# ML estimates for materials that may not exist

Formula, Symmetry, Functional, "Tr(κL)/3 of the isotopically pure material at 300 K (BTE, r2SCAN functional) [W/m·K]"
SbAsO5, "P2_1/m, no. 11", ML-r2SCAN+rVV10, 10